Formula & Space group & Theory & Abbe's number \\
\hline
CsHBrCl & Pm, no. 6 & ML-r2SCAN+rVV10 shifted to the HSE06 gap & 39.5 \\